Estimates from a network trained on simulations for real and hypothetical materials (not simulated directly):

We ran ML-r2SCAN+D3 on amorphous Ge$_{13}$Sb$_{15}$Se$_{54}$S$_{18}$ (at.%) (remark: a learned potential made the glass) and found that its estimated energy gap excluding band tails is 1.64 eV.
When amorphous Al$_2$O$_3$–Y$_2$O$_3$–SiO$_2$–Ta$_2$O$_5$ (39.6 mol% Al$_2$O$_3$, 31.5 mol% Y$_2$O$_3$, 19.8 mol% SiO$_2$, 9 mol% Ta$_2$O$_5$) is calculated with ML-r2SCAN meta-GGA (remark: a learned potential made the glass), the estimated E$_g$ including tail states is 4.24 eV.
We ran ML-r2SCAN meta-GGA on amorphous Al54Si34Sc12 oxide (remark: a learned potential made the glass) and found that its estimated E$_g$ including tail states is 4.33 eV.
We ran ML-HSE06 hybrid DFT on amorphous Al$_{0.41}$Y$_{0.38}$Si$_{0.21}$ON$_{0.41}$ (remark: a learned potential made the glass) and found that its estimated E$_g$ including tail states is 4.16 eV.
When amorphous Sb53Ta29Ti14Y4 oxide is calculated with ML-HSE06 hybrid DFT (remark: a learned potential made the glass), the estimated E$_g$ including tail states is 4.01 eV.
We ran ML-HSE06 hybrid DFT on amorphous SiO$_2$–Ta$_2$O$_5$–MgO (68.3 mol% SiO$_2$, 24.2 mol% Ta$_2$O$_5$, 7.5 mol% MgO) (remark: a learned potential made the glass) and found that its estimated E$_g$ including tail states is 5.00 eV.
We ran ML-HSE06 hybrid DFT on amorphous Ge$_{18}$As$_{38}$Sb$_8$Se$_{36}$ (at.%) (remark: a learned potential made the glass) and found that its estimated energy gap excluding band tails is 1.78 eV.
We ran ML-r2SCAN meta-GGA on amorphous La$_2$O$_3$–SiO$_2$–Al$_2$O$_3$ (36.9 mol% La$_2$O$_3$, 46.2 mol% SiO$_2$, 16.9 mol% Al$_2$O$_3$) (remark: a learned potential made the glass) and found that its estimated E$_g$ including tail states is 4.40 eV.